Q: What does ML-DFT (r2SCAN) give for hexagonal IF<sub>3</sub> in P6<sub>3</sub>/mmc?
A: The formation energy with spin-orbit coupling is -1.27 eV/atom.

Q: What does ML-r2SCAN+rVV10 give for triclinic C<sub>10</sub>H<sub>22</sub>O<sub>4</sub>SeSn<sub>2</sub> in P-1?
A: The gap slope with pressure is -12 meV/GPa.

Q: What does ML-DFT (r2SCAN) give for trigonal CaAlIO<sub>6</sub> in P312?
A: The net moment is 0.000 μB per atom.

Task: estimate the ML-DFT (r2SCAN) result for rhombohedral SrAu<sub>2</sub>Ga in R-3m.
Answer: mean sound speed 1.85 km/s